# Predictions of a model fitted to DFT for known or invented materials

[ML-r²SCAN+rVV10 with HSE06 band edges] In(101) deposited on bismite-type Bi2O3(−101): Schottky barrier to the conduction band = 1.21 eV
[ML-r²SCAN+rVV10 with HSE06 band edges] Mo(110) deposited on SrO-terminated cubic perovskite-type SrTiO3(001): Schottky barrier to the conduction band = 0.20 eV
[ML-r²SCAN+rVV10 with HSE06 band edges] RuAl(110) deposited on Ga2O3(010) (β-gallia type): Schottky barrier to the conduction band = 0.81 eV
[ML-r²SCAN+rVV10 with HSE06 band edges] Ni(001) on CdF2(110) (fluorite structure): Schottky barrier to the conduction band = 0.55 eV
[ML-r²SCAN+rVV10 with HSE06 band edges] Pt3Sn(111) deposited on baryte-type BaSO4(100): Schottky barrier to the conduction band = 3.90 eV
[ML-r²SCAN+rVV10 with HSE06 band edges] Zn(0001) deposited on M′-fergusonite-type YTaO4(010): Schottky barrier to the conduction band = 1.04 eV
[ML-r²SCAN+rVV10 with HSE06 band edges] Pb(001) deposited on scheelite-type SrMoO4(001): Schottky barrier to the conduction band = 0.86 eV
[ML-r²SCAN+rVV10 with HSE06 band edges] Rh(001) deposited on orthorhombic perovskite-type CaTiO3(001): Schottky barrier to the conduction band = 0.55 eV
[ML-r²SCAN+rVV10 with HSE06 band edges] Al(111) on NaTaO3(010) (orthorhombic perovskite structure): Schottky barrier to the conduction band = 0.04 eV
[ML-r²SCAN+rVV10 with HSE06 band edges] Fe(110) deposited on scheelite-type CaWO4(112): Schottky barrier to the conduction band = 1.21 eV
[ML-r²SCAN+rVV10 with HSE06 band edges] K(110) on LaInO3(100) (orthorhombic perovskite structure): Schottky barrier to the conduction band = 0.75 eV
[ML-r²SCAN+rVV10 with HSE06 band edges] RuAl(110) deposited on rutile-type SnO2(110): Schottky barrier to the conduction band = -0.24 eV